Estimates from a network trained on simulations for materials that may not exist.

When trigonal GeS2 (germanium disulfide) [P-3m1] is calculated with ML-r2SCAN+rVV10, the shear modulus G is 26 GPa.
When triclinic C4H4B2N20 [P-1] is calculated with ML-r2SCAN+rVV10, the m_h* is 10 m0.
When amorphous Hf0.64Sc0.36OxNy (N/(N+O) = 0.56) is calculated with ML-r2SCAN with HSE06's shift (remark: a learned potential made the glass; this method failed a lab check), the predicted Tauc gap is 3.1 eV.
We ran ML-r2SCAN, quasi-harmonic to first order on Ta3AsTe3 [Pbcn] and found that its direction-averaged linear expansion coefficient α_L(300 K) computed with the r2SCAN functional is 10 ppm/°C.